ML estimates:

| compound | space group | case | theory | remark | result |
|---|---|---|---|---|---|
| MgBeScN | I4mm | - | ML-PBEsol | - | ρ(300 K) 15.0 micro-ohm cm |
| AgCd2AlSe2S2 | Cm | - | ML-r2SCAN+rVV10 | - | isotope-pure κph at room temperature, averaged over directions (BTE, r2SCAN) 0.88 W m⁻¹ K⁻¹ |
| CaIrSi3 | I4mm | interchange of one Ir atom and one Si atom, charge: 0 | ML-r²SCAN | - | swap energy ΔE_swap for two nearby atoms 1.20 eV |
| Fe3Al2Si | P63/mmc | (11-20)-oriented surface | an ML model of the study of adsorption in HSE06+D4 (starting from r2SCAN's structures) | - | adsorption energy of nitrogen from HSE06 with the D4 dispersion correction -0.87 eV |
| a-Zr-Mg-O-N (cation ratio Zr:Mg = 71:29, N/(N+O) = 0.36) | - | - | ML-r2SCAN+rVV10 | a learned potential made the glass | formation energy -2.72 eV atom⁻¹ |
| Hf2RuPdBi2 | I-42d | Sn_Bi defect, defect formation energy minimized over growth conditions | ML-r2SCAN with HSE06 band edges | further charges may be stable | defect formation energy at mid-gap 0.27 eV |
| TlBi2In3S9 | P1 | - | ML-r2SCAN and r2SCAN+rVV10 | - | high-frequency dielectric constant 7.94 |
| amorphous Hf39Te38Al23 oxide | - | - | ML-r2SCAN+rVV10 | a learned potential made the glass | volumetric mass density 6.45 g/cm³ |
| ThPa3C4 | P4/mmm | (1 1 1)-oriented surface | ML-r2SCAN+rVV10 | - | workfunction 2.50 eV |
| HgZn2Se3 | Fdd2 | - | ML-r²SCAN | - | static dielectric constant κ 13.2 |
| P6/mmm lithium nitride (10-10)/Fm-3m lithium telluride (110) heterojunction, coincidence cell 3 | - | - | ML-r2SCAN+rVV10 with HSE06 band edges | - | valence band lineup (Li3N measured from Li2Te) 1.06 eV |
| Rh8CuGeGa2 | Pm | - | ML-PBEsol | - | ρ(300 K) 45.6 micro-ohm cm |
| Ga8Te3Se9 | P-4b2 | - | ML-r2SCAN and r2SCAN+rVV10 | - | static dielectric constant κ 10.7 |
| GeV2S5 | C2/m | (3 1 -3)-oriented surface, from the bulk band edges | ML-HSE06 | - | ionisation energy 6.21 eV |
| CuCoRu2B | P4/mmm | Ru migration by the interstitial mechanism, path: the easiest | ML-r2SCAN on a learned potential's paths | - | activation energy for migration 0.72 eV |
| ZnxMg1−xSe (x = 0.5)–GaAs1−xSbx (x = 0.1875) heterointerface (substrate: Ge(001)) | - | - | ML-HSE06+SOC | this method failed a lab check | conduction band lineup (GaAs0.8125Sb0.1875 measured from Zn0.5Mg0.5Se) -0.24 eV |
| R-3m bismuth selenide (0001) contacted by Pa-3 palladium diarsenide (100) | - | - | ML-r2SCAN+rVV10 with HSE06 band edges | this method failed a lab check | n-type barrier height -0.74 eV |
| MoAsTe2 | P-3m1 | - | ML-HSE06 | - | estimated bandgap 0.93 eV |
| Fm-3m neodymium monotelluride (100) deposited on Im-3m tungsten(110) | - | - | ML-r2SCAN+rVV10 | this method failed a lab check | work of separation per unit area 2.14 J/m2 |
| PdAuSn | P63mc | - | ML-r²SCAN | without LO-TO splitting | highest phonon wavenumber at q = 0 (without LO–TO splitting) 174 cm-1 |
| BaCaBiN2 | Pmmm | (0 0 1)-oriented surface | ML-r²SCAN | - | surface formation energy 0.36 J/m2 |
| ZnAl3ZrN5 | P21 | (102) surface | ML-r2SCAN+rVV10 | - | ionisation energy 4.87 eV |
| InxGa1−xAs (x = 0.875)–In0.4375Al0.5Ga0.0625As0.75Sb0.25 heterointerface (substrate: ZnSe0.8125Te0.1875(110)) | - | - | ML-HSE06+SOC | this method failed a lab check | conduction band lineup (In0.4375Al0.5Ga0.0625As0.75Sb0.25 measured from In0.875Ga0.125As) 0.62 eV |
| bismuth-II | - | dilute-limit Ca incorporation | ML-r2SCAN+rVV10 | - | solution energy referenced to the solute's elemental chemical potential -1.39 eV |
| Y4CuSb3 | Cmmm | (1 1 0)-oriented surface | ML-r2SCAN+rVV10 | - | workfunction 4.00 eV |
| Th12Zn4Ga7Ag4Au21 | P4mm | - | ML-r²SCAN | - | ρ(300 K) 44.1 micro-ohm cm |
| ScGaS3 | Cmc21 | - | ML-HSE06+D3 | - | estimated bandgap 2.74 eV |
| Fm-3m magnesium stannide (111)/Pbam lead zirconate (001) heterojunction | - | - | ML-r2SCAN+rVV10 with HSE06 band edges | - | valence band lineup (Mg2Sn measured from PbZrO3) 3.65 eV |
| ThGa2Sb2P4Os6 | R-3m | - | ML-r2SCAN+rVV10 | - | bulk modulus B0 198 GPa |
| AgSc3N2 | P63/mmc | (11-20)-oriented surface | ML-BEEF-vdW, on RPBE's structures | - | BEEF-vdW hydrogen adsorption energy E_ads -0.90 eV |
| TaIr deposited on InGaP2(110) | - | - | ML-r²SCAN | - | interfacial energy 0.93 J/m2 |
| HoAgTe2 | P-421m | - | ML-r2SCAN+rVV10 | without LO-TO splitting | highest phonon wavenumber at q = 0 (without LO–TO splitting) 153 cm-1 |